{"formula": "amorphous Al₂O₃/RhTa interface", "xc": "ML-r2SCAN", "remark": "a learned potential made the glass", "work of separation with slabs frozen at the interface geometry [J m-2]": 2.42}
{"formula": "R-3m B6P(01-12) on Pnnm RuP2(010)", "xc": "ML-r2SCAN+rVV10", "remark": "this method failed a lab check", "ideal work of separation [J m-2]": 2.96}
{"formula": "1L MoSe₂/RuAl (110) interface", "xc": "ML-r2SCAN+rVV10", "unrelaxed interfacial cleavage energy [J m-2]": 1.36}
{"formula": "Zr₃Mn₂B", "sg": "#123", "xc": "ML-r2SCAN", "bulk modulus B0 [GPa]": 98}